Every entry in this file is a machine-learned estimate of what the listed functional would return, not a calculated or measured result. Some random noise has been added.

At the estimated HSE06 level, the pair binding strength (energy by which the neutral pair lies below its separate neutral constituents) for Te substituting for As and Ru at a site normally held by Al side by side in AlAs is 0.68 eV.
For reference, the estimated r2SCAN work of separation (relaxed, with the impurity staying on whichever surface gives the lower energy) for the Ag(111)/Mo5Si3(101) (W5Si3 structure) junction incorporating 9.6e14 Cl atoms per square centimetre (remark: not checked against measurements) is 0.52 J/m2.
For reference, the estimated r2SCAN interfacial work of separation (both surfaces relaxed, impurity retained by the one that binds it more strongly) for a film of In(101) on MoSi-ended Mo3Si(001) (A15 structure) with 9.3 atoms/nm² of Zr at the interface (remark: not checked against measurements) is 2.3 J/m2.
When interstitial Ni placed at the LaSi2-on-SiGe(001) interface (remark: an idealized interface) is treated with estimated r2SCAN, the best-site segregation energy (interface minus semiconductor interior) is about -1.42 eV.
